ML estimates for known or invented materials (not first-principles results)

We ran ML-r2SCAN+rVV10 on a learned potential's paths on Hg vacancy (v_{Hg}) diffusion in CuHgFeS3 (C2) (ion charge: 3, path: the easiest) and found that its migration barrier is 0.61 eV.

We ran ML-r2SCAN on a learned potential's paths on Ge migration by the vacancy mechanism in Fe7Ge (C2/m) (path: the easiest) and found that its migration barrier is 1.24 eV.